Estimated by a model fitted to DFT

Within ML-estimated r²SCAN+rVV10, PdHg(101)/YPo(100) is found to have an interface separation energy of 1.56 J/m2.
Within ML-estimated r²SCAN+rVV10, Bi2Ir2O7(110)/CaCl2(010) (remark: this method failed a lab check: work of separation) is found to have an interface separation energy of 0.76 J/m2.
Within ML-estimated r²SCAN+rVV10, Ru2B3(10-12)/RuB2(001) is found to have an interface separation energy of 4.92 J/m2.
Fm-3m NbN(100) on Pn-3m Cu2O(110) was studied in ML-estimated r²SCAN+rVV10 (remark: this method failed a lab check: work of separation), where its interface separation energy equals 1.58 J/m2.